Estimated by a model fitted to DFT

Task: estimate the ML-estimated HSE06 result for Al on the Hf site paired with a Cu_i interstitial in monoclinic HfO2 (remark: shallow levels aren't counted).
Answer: +2/+1 level relative to the VBM 0.81 eV